Estimates, from a fitted model

# ML-estimated indentation hardness [GPa]; ML-estimated thermal conductivity [W/mK]; ML-estimated formation energy [eV/atom]
Ta0.9Mn2.1 (space group P63/mmc), 9.6 7.5 -0.15
Dy₃Se₄, 2.87 3.00 -2.1
Pt₄Co, 1.73 45.5 -0.05
Os₀.₂₉Pd₀.₇₁, 2.10 61 0.09
Rh₁.₅₈₉Ir₀.₀₁₂Fe₁.₄₁Pd₀.₉₆₂Cu₀.₀₂₇, 2.66 45.4 -0.13
BaSr2Hf2Se7 (space group I4/mmm), 2.30 0.71 -1.9